These calculated values have been blurred a little, so none is exact

| compound | symmetry | case | functional | remark | result |
|---|---|---|---|---|---|
| α-quartz SiO2 | P3221 | Ga on Si's site next to Hf on Si's site | approximate HSE06 | Ga_Si–Hf_Si(+1) has rearranged away from the named sites; Ga_Si–Hf_Si(0) has rearranged away from the named sites; the host may rearrange around Ga_Si–Hf_Si(+1) | transition level ε(+1/0) measured from the VBM 0.42 eV |
| HfO2 | Pca21 | C on O's site next to Mg on Hf's site | approximate HSE06 | - | transition level ε(+2/+1) measured from the VBM 3.36 eV |
| monoclinic O₂Zr | - | nitrogen–fluorine defect pair (N_O–F_O) | approximate HSE06 | - | transition level ε(+3/0) measured from the VBM 1.51 eV |
| diamond cubic Si | - | zinc–boron defect pair (Zn_Si–B_Si) | approximate HSE06 | - | transition level ε(-1/-2) measured from the VBM 0.65 eV |
| HfO₄Zr | #7 | scandium–lanthanum defect pair (Sc_Hf–La_Hf), alloy with ordered site occupancy | approximate HSE06 | the host may rearrange around La_Hf–Sc_Hf(+2); the host may rearrange around La_Hf–Sc_Hf(+1) | transition level ε(+2/+1) measured from the VBM 0.53 eV |
| zinc blende CSi | - | vacancy–oxygen defect pair (Va_C–O_C) | approximate HSE06 | - | transition level ε(+1/0) measured from the VBM 1.85 eV |
| wurtzite GaN | P63mc | As on N's site next to Be on Ga's site | approximate HSE06 | As_N–Be_Ga(+4) can rearrange into a lower defect; As_N–Be_Ga(+4) has rearranged away from the named sites; As_N–Be_Ga(+4) may not be converged; As_N–Be_Ga can rearrange into a lower defect | transition level ε(+4/+2) measured from the VBM 0.72 eV |